Q: What does ML-HSE06 give for HgTl2Te (P4/mmm)?
A: The estimated band-gap energy is 0.00 eV.

Task: estimate the ML-HSE06 + spin-orbit coupling result for Al0.1875Ga0.8125N/In0.875Ga0.125N on AlN(0001) (remark: this method failed a lab check).
Answer: barrier height for holes going from Al0.1875Ga0.8125N to In0.875Ga0.125N -1.01 eV